Compound, Space group, Case, Theory, Remark, Result
Mg₂MnB₆, "Pbam, #55", -, ML-r2SCAN, without LO-TO splitting, maximum zone-center phonon frequency (no LO-TO splitting) 979 cm⁻¹
BaSiN₂, "Cmce, #64", C substitutional on N (C_N), ML-HSE06, further charges may be stable, transition level ε(0/−) measured from the VBM 1.42 eV
Hf₄TiZn₃, "P4/mmm, #123", "neutral vacant Ti site (Va_Ti), in the titanium-rich limit", ML-r2SCAN, -, defect formation energy 1.70 eV
CsK₃Tl₂Br₆, "C2/m, #12", -, ML-r2SCAN+rVV10, -, me* 0.62 mₑ
MgPd₄Sn₅, "C2/m, #12", (31-1) slab, ML-r2SCAN, -, work function 4.29 eV
ScBS₃, "Pnma, #62", -, ML-HSE06, -, estimated energy gap 2.71 eV
beta-bismuth tantalate, -, Ta self-interstitial (Taᵢ), ML-DD-RSH-CAM, further charges may be stable, transition level ε(0/−) measured from the VBM 4.09 eV
orthorhombic FeAl₆(001)/GaSe(0001) [P-6m2] contact, -, -, ML-r2SCAN+rVV10 with HSE06 band edges, this method failed a lab check, electron barrier height 0.42 eV
ZnMnGeO₄, "Pnma, #62", -, ML-r2SCAN+U, -, me* 0.33 mₑ
amorphous Si89Mg11 oxynitride with 26% N, -, -, ML-r2SCAN, a learned potential made the glass, total dielectric constant (electronic + ionic) 5.66
Im-3m Li(100) on P6/mmm Li3N(10-10), -, -, ML-r2SCAN+rVV10 with HSE06 band edges, this method failed a lab check, electron barrier height 0.12 eV
"tetragonal Si₃Ge(112) [diamond structure (110)]/monoclinic HfS₃(001) heterointerface, fit 2", -, -, ML-r2SCAN+rVV10 with HSE06 band edges, -, valence band offset Ev(Si₃Ge) − Ev(HfS₃) 1.06 eV